{"formula": "Sc5O4", "sg": "I4/m", "xc": "ML-r2SCAN", "widest phononic band gap [1/cm]": 36}
{"formula": "La2InSi3Pd3", "sg": "I4mm", "xc": "ML-r2SCAN", "universal anisotropic index": 0.257}
{"formula": "Mg4FeGa3", "sg": "P4/mmm", "xc": "ML-r2SCAN", "Js [T]": 0.066}
{"formula": "Mg4Ag3Sc", "sg": "R-3m", "xc": "ML-r2SCAN", "elastic stiffness C33 [GPa]": 124}